Learned estimates of DFT results for materials that may not exist

Sc3TeGe (space group Pnma)
functional: ML-DFT (r2SCAN)
ρ(300 K): 124 micro-ohm cm

Ca$_5$In$_2$Ge (space group I4/mcm, no. 140)
functional: ML-DFT (r2SCAN)
ρ(300 K): 82 micro-ohm cm

GdNi (space group Cmcm, no. 63)
functional: ML-DFT-PBEsol
ρ(300 K): 25.9 micro-ohm cm

LaAgSn (space group P6$_3$mc, no. 186)
functional: ML-DFT (r2SCAN)
ρ(300 K): 53 micro-ohm cm

Pd2Be3Si (space group P63/mmc)
functional: ML-DFT-PBEsol
ρ(300 K): 14.4 micro-ohm cm

La$_2$Ni$_2$Ge (space group Immm, no. 71)
functional: ML-DFT (r2SCAN)
ρ(300 K): 88 micro-ohm cm

Ni$_2$FeGe (space group P4/mmm, no. 123)
functional: ML-DFT (r2SCAN)
ρ(300 K): 34.9 micro-ohm cm

Pm$_2$Sc$_3$Ni$_{12}$Hg$_3$ (space group Pnn2, no. 34)
functional: ML-DFT (r2SCAN)
ρ(300 K): 35.9 micro-ohm cm

Zn$_2$CoPbW (space group I$\bar{4}$3m, no. 217)
functional: ML-DFT (r2SCAN)
ρ(300 K): 48 micro-ohm cm

TaWPd$_6$ (space group Pmm2, no. 25)
functional: ML-DFT (r2SCAN)
ρ(300 K): 29.2 micro-ohm cm

NiP$_8$Ir$_7$ (space group P6$_3$/mmc, no. 194)
functional: ML-DFT (r2SCAN)
ρ(300 K): 57 micro-ohm cm

HoLuHf$_6$Be$_8$Ga$_8$ (space group Fmm2, no. 42)
functional: ML-DFT (r2SCAN)
ρ(300 K): 25.2 micro-ohm cm